Estimates, from a fitted model

ML-estimated Young's modulus [GPa]:
Zr2PbO6: 186
ScGeIn5: 48.9
Si2.9285Y1.8995Dy0.15Mn0.022: 148
Zr2Er2O7: 234
Zr1.9Ti1.1: 92
Cr3O2: 212
Ti7Ta3Sr7N3: 63
Er0.2Yb0.8 (space group P63/mmc, No. 194): 28.6